Estimated by a model fitted to DFT

According to ML-predicted r2SCAN, migration of interstitial Ge in AlAs (F-43m) (zinc-blende, charge -2) has a hopping barrier for long-range diffusion of 1.2 eV.
At the ML-HSE06 level, the Se_C-Cr_i complex in 4H-SiC (remark: shallow levels aren't counted) shows a (+2/+1) level measured from the valence band maximum of 1.82 eV.
At the ML-HSE06 level, a complex of an Au atom occupying a Si site and substitutional Zn on the Si sublattice in diamond cubic Si (Fd-3m) shows a binding energy (positive if they attract) (Au_Si(0) + Zn_Si(0) → Au_Si–Zn_Si(0)) of 1.68 eV.
At the ML-predicted HSE06 level, Li on the Hf site beside La substituting for Zr in HfZrO4 (Pc) (an ordered alloy) shows a binding energy of the neutral pair of 1.48 eV.
According to surrogate HSE06, a V_Al vacancy paired with the aluminum vacancy in θ-Al2O3 (C2/m) has a binding energy (Fermi level at the conduction band's bottom) of -2.32 eV.
According to ML-predicted HSE06, substitutional As on the O sublattice next to Ta on the Zr site in monoclinic ZrO2 (P21/c) (remark: shallow levels aren't counted) has a +2/0 ionization level above the VBM of 2.2 eV.
At the ML-HSE06 level, the W_Hf-W_Hf pair in HfO2 (Pca21) shows a complex binding energy for total charge -1 of 0.34 eV.
According to estimated HSE06, the Mn_C-V_C pair in the +1 charge state in C (Fd-3m) (diamond-cubic) has a diffusion barrier of 8.26 eV.
At the surrogate HSE06 level, the 1NN complex of the Y-on-Ga substitution with C on the N sublattice in wurtzite GaN shows a charge-neutral pair binding energy of 0.18 eV.
At the ML-predicted HSE06 level, Al at a site normally held by Si paired with one N atom in an interstitial position at nearest-neighbour distance in alpha-quartz SiO2 (P3221) shows a binding energy of the +2 complex of 1.95 eV.
At the ML-HSE06 level, a single Mg atom replacing Ga and an interstitial C atom side by side in β-Ga2O3 shows a charge-neutral pair binding energy of 3.28 eV.
At the ML-estimated HSE06 level, Mg occupying one Cu site next to Sn substituting for Cu in cuprite Cu2O shows a binding energy (positive if they attract) (between neutral defects) of 0.73 eV.
According to estimated HSE06, tantalum at a boron site beside aluminum substituting for boron in hexagonal BN has a binding energy (positive if they attract) (Al_B(0) + Ta_B(0) → Al_B–Ta_B(0)) of 0.7 eV.
According to ML-HSE06, a nearest-neighbor pair of Fe substituting for Al and Ca at an Al site in wurtzite AlN (P63mc) has a neutral-state association energy of 0.44 eV.
At the ML-predicted HSE06 level, Si on O's site next to Ti on In's site in bixbyite In2O3 shows a binding energy of the +7 complex of -0.86 eV.
At the ML-estimated r2SCAN level, Se_N + V_N complex [+2] in Si2N2O (orthorhombic) shows an energy barrier for diffusion (excluding formation) of 4.37 eV.